Estimated by a model fitted to DFT

crystal  functional  remark  work of separation W_sep [J/m^2]
Al(111)/NaF(001) (rock salt structure) stack  ML-predicted r2SCAN+rVV10  this method failed a lab check: a work of adhesion's change between two substrates  0.32
monoclinic TaON(100)/orthorhombic Ca2Sn(001) junction  ML-predicted r2SCAN+rVV10  -  1.39
Fm-3m Co(110) on Pm-3n V3Sb(100)  ML-predicted r2SCAN+rVV10  -  4.52
C15 YPt2(111)/cubic AlP(110) junction  ML-predicted r2SCAN+rVV10  this method failed a lab check: work of separation  2.14
Cu(111)/KMgF3(110) (cubic perovskite structure) stack  ML-predicted r2SCAN+rVV10  this method failed a lab check: a work of adhesion's change between two substrates  0.49
Pnma Cr3C2(100) on F-43m AlAs(100)  ML-predicted r2SCAN+rVV10  this method failed a lab check: work of separation  2.96
tetragonal MnGa(001)/chalcopyrite CuAlTe2(001) junction  ML-predicted r2SCAN+rVV10  this method failed a lab check: work of separation  1.88
hexagonal CrSb(0001)/fcc Ac(111) junction  ML-predicted r2SCAN+rVV10  -  2.16
F-43m InSb(100) on Fd-3m Ge(100)  ML-predicted r2SCAN+rVV10  -  1.25
tetragonal Hf3Ge2(110)/zircon-type CaCrO4(101) junction  ML-predicted r2SCAN+rVV10  this method failed a lab check: work of separation  2.81
tetragonal CuAu(110)/cubic ZrRu(100) junction  ML-predicted r2SCAN+rVV10  -  3.64
δ-Ni2Si(100)/hexagonal Ti(0001) junction  ML-predicted r2SCAN+rVV10  -  4.83
trigonal Te(10-10)/hexagonal ScAl3C3(0001) junction  ML-predicted r2SCAN+rVV10  -  1.75
P63mc ZnO(11-20) on Pm-3m TlCl(110)  ML-predicted r2SCAN+rVV10  -  0.6
tetragonal Ti4O5(100)/bcc Mo(100) junction  ML-predicted r2SCAN+rVV10  -  3.38
Imma BaAg2(011) on Pm-3m LaMg(110)  ML-predicted r2SCAN+rVV10  -  1.27